{"compound": "HfO2", "space_group": "C2/m", "system": "neutral V(O), under oxygen-rich conditions", "method": "ML-r²SCAN+rVV10", "formation energy [eV]": 6.7}
{"compound": "P2Pb3S8", "space_group": "P213", "system": "neutral V(S), under sulfur-rich conditions", "method": "ML-r²SCAN+rVV10", "formation energy [eV]": 1.2}